CuLaSnSe4 (copper lanthanum tin selenide) [Imma, no. 74]
functional: ML-r²SCAN
B/G ratio: 2.7